SnB4S7 [Pmn21] by ML-r2SCAN -> hole mass 1.12 m_e
Pm-3m ZrRu(110) on Cmcm MgTi2O5(001) by ML-r2SCAN+rVV10 (remark: this method failed a lab check) -> work of separation 2.16 J/m²
HfAl4Ti5N10 [P3m1], (0001) surface by ML-r2SCAN -> surface energy 1.78 J/m2
Ti6Al3Ag5Pd5Au [I4mm], (100) surface by ML-r2SCAN -> surface energy 1.56 J/m2
Tl2Nb4O11 [C2/m], O_i defect by ML-r2SCAN with HSE06 band edges (remark: further charges may be stable) -> transition level above valence band (+1/0) 1.06 eV
Sr2IrO3 [Immm] by ML-LDA -> shear modulus 72 GPa
Pd2Ga–ZnO (000-1) interface by ML-r2SCAN -> interface energy 1.35 J/m²
amorphous La0.8Al0.11Si0.09O1.545 by an ML model of a learned potential -> density 5.56 g/cm³
Ba6VPd8 [Fm-3m] by ML-r2SCAN -> shear modulus 16.4 GPa
HfSi2O6 [C2/c] by ML-r2SCANh -> static permittivity 7.0
Ag3AlP2 [Ibam] by ML-r2SCAN -> estimated band gap 0.38 eV
LaYSb2 [I4/mmm] by ML-r2SCAN+rVV10 -> plasma frequency 1.62 eV
YAl(BO3)2 [R-3] by ML-r2SCAN+U -> mean electron mass 1.86 m_e
MnSiO3 [R-3], at a temperature of 300 K by ML-r2SCAN+U -> isotopically pure lattice thermal conductivity 12.6 W/(m K)
V4Pd2S9O3 [Fmm2] by ML-r2SCAN+rVV10 -> bulk modulus 42.2 GPa
PtSi3P2 [P1], N_P defect, at the chemical potential limit most favorable to the defect by ML-r2SCAN with HSE06 band edges (remark: further charges may be stable) -> formation energy with Fermi level in mid gap 1.97 eV